ML estimates

Calculations on W3Al2Co in P4/mmm with ML-r²SCAN yield a total DOS at the Fermi energy of 0.47 per eV per atom.

With ML-r2SCAN+SOC, we obtain for Na2Mg2In3Pb2I5F12 in P-31c a spin-orbit-induced spin splitting in the conduction band of 0 meV.